Machine-learning estimates, not calculations

compound  space group  case  functional  result
monoclinic HfO2  P21/c  B on Hf's site next to interstitial N  ML-predicted HSE06  charge-neutral pair binding energy 3.67 eV
4H-SiC  -  Ag_C substitutional defect adjacent to an extra O atom between lattice sites  ML-estimated HSE06  binding energy of the pair in charge state -3 0.58 eV
Ge-I  -  interstitial H next to interstitial Na  surrogate HSE06  pair binding energy for a Fermi level at mid-gap 0.7 eV
bixbyite In2O3  -  Hf in place of one In atom next to K replacing an In atom  ML-predicted HSE06  binding energy associated with Hf_In(+1) + K_In(+1) → Hf_In–K_In(+2) 0.05 eV
zinc-blende InP  -  Ni substituting for In as a nearest neighbour of Mn at an interstitial site  ML-estimated HSE06  binding energy (attraction positive) for Ni_In(-1) + Mn_i(+2) → Ni_In–Mn_i(+1) 1.04 eV
zinc-blende SiGe  -  Sb substituting for Si beside S in place of one Ge atom, an ordered alloy  estimated HSE06  binding energy (positive if they attract) (S_Ge(0) + Sb_Si(+1) → S_Ge–Sb_Si(+1)) 1.05 eV
β-Ga2O3  -  P_O-Li_i complex  ML-estimated HSE06  binding energy of the neutral pair 2.14 eV
rhombohedral LaAlO3  R-3c  nearest-neighbour configuration of a single Be atom replacing Al and Si at a site normally held by Al  ML-HSE06  binding energy (positive if they attract) (between neutral defects) 4.89 eV
silicon  -  In_Si-Be_i pair  estimated HSE06  neutral binding energy 1.08 eV
α-quartz SiO2  P3221  Sn_Si substitutional defect directly beside the V_Si defect  ML-estimated HSE06  binding energy of the complex formed via Sn_Si(0) + v_Si(0) → Sn_Si–v_Si(0) 1.53 eV
zinc-blende BAs  -  complex of a Mn atom occupying a B site and Zn substituting for B  surrogate HSE06  binding energy (positive if they attract) (Mn_B(0) + Zn_B(+1) → Mn_B–Zn_B(+1)) 0.27 eV
rutile SnO2  -  Sr on Sn's site next to interstitial Cu  ML-predicted HSE06  binding energy at E_F = mid-gap 2.2 eV
monoclinic ZrO2  -  Ba on Zr's site next to Si on Zr's site  ML-predicted HSE06  binding energy (positive if they attract) (between neutral defects) 1.8 eV
hexagonal La2O3  -  extra Na atom between lattice sites and the C_O substitutional defect side by side  ML-HSE06  binding energy (Fermi level at mid-gap) -0.23 eV
alpha-Al2O3  R-3c  interstitial K beside a Mo_Al substitution  surrogate HSE06  binding energy for E_F pinned at the conduction band's bottom 1.51 eV
bulk 2H-WS2  -  single S vacancy paired with Sc occupying one W site at nearest-neighbour distance  ML-estimated HSE06  energy released by the reaction Sc_W(-1) + v_S(0) → Sc_W–v_S(-1) 0.4 eV